The F_O defect in triclinic Ca2ZrTiSi2O10 (P-1, No. 2) was studied in ML-DD-RSH-CAM (remark: further charges may be stable), where its trap level Et − Ev (+/0) equals 4.8 eV.
Sm on Ag's site in AgAlS2 (I-42d) was studied in ML-r2SCAN with HSE06 band edges (remark: further charges may be stable; 4f levels left out), where its trap level Et − Ev (+/0) equals 2.7 eV.
Within ML-r2SCAN with HSE06 band edges, the P_Si defect in orthorhombic SiB3 (Imma, No. 74) (remark: further charges may be stable) is found to have a trap level Et − Ev (+/0) of 1.7 eV.
The O_i defect in monoclinic Rb4TeSO8 (C2/m, No. 12) was studied in ML-r2SCAN with HSE06 band edges (remark: further charges may be stable), where its trap level Et − Ev (+/0) equals 1.1 eV.